Surrogate-model predictions

{"formula": "Fm-3m Ag(110) on a Fm-3m VN(100) substrate", "xc": "surrogate r2SCAN+rVV10", "work of separation W_sep [J/m2]": 1.4}
{"formula": "In(101) on HfGeO4(001) (scheelite structure)", "xc": "surrogate r2SCAN+rVV10", "remark": "this method failed a lab check: a work of adhesion's change between two substrates", "work of separation W_sep [J/m2]": 0.46}
{"formula": "Fdd2 Ba3P4(010) on a R-3m KPrO2(10-14) substrate", "xc": "surrogate r2SCAN+rVV10", "work of separation W_sep [J/m2]": 0.45}
{"formula": "I4/m Hf5Te4(100) on a P63mc AlN(11-20) substrate", "xc": "surrogate r2SCAN+rVV10", "remark": "this method failed a lab check: work of separation", "work of separation W_sep [J/m2]": 0.81}
{"formula": "I4/mcm Co2B(110) on a F-43m ScPtSb(110) substrate", "xc": "surrogate r2SCAN+rVV10", "remark": "this method failed a lab check: work of separation", "work of separation W_sep [J/m2]": 3.16}
{"formula": "P63/mmc Os(10-10) on a P63/mmc Er(10-11) substrate", "xc": "surrogate r2SCAN+rVV10", "work of separation W_sep [J/m2]": 4.54}
{"formula": "I4/mcm Hf2Ge(101) on Pnnm CaCl2(100)", "xc": "surrogate r2SCAN+rVV10", "remark": "this method failed a lab check: work of separation", "work of separation W_sep [J/m2]": 0.65}
{"formula": "C2/m NbTe2(20-1) on an I-42m Cu2WS4(001) substrate", "xc": "surrogate r2SCAN+rVV10", "remark": "this method failed a lab check: work of separation", "work of separation W_sep [J/m2]": 0.25}
{"formula": "C2/m TaAs2(10-1) on a P63/mmc ZrNi3(0001) substrate", "xc": "surrogate r2SCAN+rVV10", "work of separation W_sep [J/m2]": 2.75}
{"formula": "P63/mmc Nb2AlC(0001) on a P21/c MoO2(100) substrate", "xc": "surrogate r2SCAN+rVV10", "work of separation W_sep [J/m2]": 3.29}
{"formula": "Im-3m Li(100) on Pm-3m TmTl(110)", "xc": "surrogate r2SCAN+rVV10", "work of separation W_sep [J/m2]": 1.42}
{"formula": "R-3m CuInO2(01-12) on C2/c SrGa4O7(110)", "xc": "surrogate r2SCAN+rVV10", "work of separation W_sep [J/m2]": 1.1}
{"formula": "R-3m PdCoO2(01-12) on a Pm-3m TaIr3(111) substrate", "xc": "surrogate r2SCAN+rVV10", "work of separation W_sep [J/m2]": 2.91}
{"formula": "P6/mmm TiB2(0001) on a P42/mnm ZnF2(100) substrate", "xc": "surrogate r2SCAN+rVV10", "remark": "this method failed a lab check: work of separation", "work of separation W_sep [J/m2]": 3.46}
{"formula": "P63/mmc Ti(0001) on an I41/amd GdVO4(110) substrate", "xc": "surrogate r2SCAN+rVV10", "remark": "this method failed a lab check: work of separation", "work of separation W_sep [J/m2]": 2.89}
{"formula": "Fm-3m CaS(100) on an I41/amd HfSiO4(110) substrate", "xc": "surrogate r2SCAN+rVV10", "work of separation W_sep [J/m2]": 0.49}